Estimates only: a machine-learned model predicted what each named method would give, and no value below is a calculation or measurement. Some random noise has been added.

As for the Ni-Cl pair (Ni_Zn–Clᵢ) in ZnTe, the binding energy of the complex for neutral pair from neutral constituents (positive = bound) with ML-estimated hybrid DFT (HSE06) comes out at about 2.4 eV.
Entry for an interstitial Fe atom adjacent to a substitutional Mg impurity at the La site in hexagonal lanthanum sesquioxide: ML-estimated hybrid DFT (HSE06) complex binding energy (neutral defects, isolated defects minus complex) = 5.0 eV.
The ML-estimated hybrid DFT (HSE06) value of the pairing energy (positive means attraction) for neutral defects for a complex of substitutional Pt on the B site and substitutional H on the N site in h-BN (#194) is about 6.9 eV.
The ML-estimated hybrid DFT (HSE06) result for the binding energy of the complex for neutral pair from neutral constituents (isolated defects minus complex) of a Cl_Te-Se_Te pair in cubic zinc telluride is 0.4 eV.
Note that the ML-estimated hybrid DFT (HSE06) binding energy (neutral pair from neutral constituents, energy cost of separating the pair) for the Br_O-Fe_i complex in corundum (Al2O3) is -1.42 eV.
Based on ML-estimated hybrid DFT (HSE06), the binding energy for neutral defects (energy cost of separating the pair) for As on O's site next to Ge on Si's site in α-quartz SiO2 (P3221) is estimated at 1.1 eV.
For the P-Na pair (P(Ge)–Naᵢ) in quartz-type germanium dioxide, the ML-estimated hybrid DFT (HSE06) binding energy E_b for neutral pair from neutral constituents (positive if bound) is about 1.7 eV.
For the binding energy (energy cost of separating the pair) for neutral defects for the Nb_B-Zn_i complex in zinc-blende BN, the ML-estimated hybrid DFT (HSE06) value is about 0.07 eV.
The ML-estimated hybrid DFT (HSE06) result for the binding energy E_b (isolated defects minus complex) for neutral pair from neutral constituents of F at an interstitial site next to Al at an interstitial site in tetragonal SnO is about 0.9 eV.
Going by ML-estimated hybrid DFT (HSE06), the E$_{bind}$ for neutral pair from neutral constituents (> 0 is attractive) for the H–O complex (H$_\text{i}$–O$_\text{i}$) in AlAs should be 2.1 eV.
